Estimated by a model fitted to DFT

- Im-3m W(111) on Pm-3m ErMg(100): surrogate r²SCAN+rVV10 ideal work of separation (W_sep) 3.66 J m⁻²
- cubic ZrIr3(100)/trigonal SrGeTeO6(11-20) interface: surrogate r²SCAN+rVV10 (remark: this method failed a lab check: work of separation) ideal work of separation (W_sep) 2.84 J m⁻²
- hexagonal titanium monoselenide (10-10)/tetragonal tungsten disilicide (001) interface: surrogate r²SCAN+rVV10 ideal work of separation (W_sep) 1.49 J m⁻²
- Fd-3m LaRh2(111) on I41/amd YSi2(001): surrogate r²SCAN+rVV10 ideal work of separation (W_sep) 3.36 J m⁻²
- tetragonal praseodymium oxybromide (001)/zinc-blende zinc telluride (110) interface: surrogate r²SCAN+rVV10 ideal work of separation (W_sep) 0.24 J m⁻²
- hexagonal molybdenum mononitride (10-10)/oP10-CrB4(100) interface: surrogate r²SCAN+rVV10 ideal work of separation (W_sep) 5.16 J m⁻²
- cubic germanium(100)/trigonal SrZn2P2(10-11) interface: surrogate r²SCAN+rVV10 ideal work of separation (W_sep) 0.9 J m⁻²
- orthorhombic LaRh(010)/hexagonal magnesium(0001) interface: surrogate r²SCAN+rVV10 ideal work of separation (W_sep) 1.25 J m⁻²